Surrogate-model predictions for possibly hypothetical materials:

Hf$_3$CO$_4$ (space group Pnma, No. 62) (T/K = 300) was studied in ML-r2SCAN+rVV10, where its κ$_L$ at 100 nm grain size equals 5.4 W/mK.

Within ML-r2SCAN, NaYSiO$_4$ (space group Pnma, No. 62) (T/K = 300) is found to have a κ$_L$ at 100 nm grain size of 3.86 W/mK.

NiSrF4 (space group P21/c) (at 300 K) was studied in ML-r2SCAN+U, where its κ$_L$ at 100 nm grain size equals 1.69 W/mK.

TiMnAg4Ge2S8 (space group P-1) (at 300 K) was studied in ML-r2SCAN, where its κ$_L$ at 100 nm grain size equals 0.52 W/mK.

Within ML-r2SCAN+U, Mg$_3$CoO$_4$ (space group Cmmm, No. 65) (T/K = 300) is found to have a κ$_L$ at 100 nm grain size of 13.9 W/mK.

Hf$_2$ZrIn$_3$F$_{22}$ (space group F222, No. 22) (T/K = 300) was studied in ML-r2SCAN, where its κ$_L$ at 100 nm grain size equals 1.41 W/mK.

SrBeGe$_2$O$_6$ (space group Pmc2$_1$, No. 26) (T/K = 300) was studied in ML-r2SCAN, where its κ$_L$ at 100 nm grain size equals 2.55 W/mK.

Within ML-r2SCAN+rVV10, RbNbOI$_4$ (space group C2, No. 5) (T/K = 300) is found to have a κ$_L$ at 100 nm grain size of 0.95 W/mK.

LaPrAl$_2$Te$_3$Se$_3$ (space group Pnma, No. 62) (T/K = 300) was studied in ML-r2SCAN+rVV10, where its κ$_L$ at 100 nm grain size equals 0.85 W/mK.

Within ML-r2SCAN, Ca$_6$TiAl$_2$ZnO$_{12}$ (space group P2$_1$/c, No. 14) (T/K = 300) is found to have a κ$_L$ at 100 nm grain size of 2.08 W/mK.

Within ML-r2SCAN, MgCd$_2$HgS$_2$O$_2$ (space group C2/c, No. 15) (T/K = 300) is found to have a κ$_L$ at 100 nm grain size of 1.26 W/mK.

Ba$_2$Y$_3$Si$_2$O$_9$(BO$_3$) (space group P2$_1$/m, No. 11) (T/K = 300) was studied in ML-r2SCAN, where its κ$_L$ at 100 nm grain size equals 1.81 W/mK.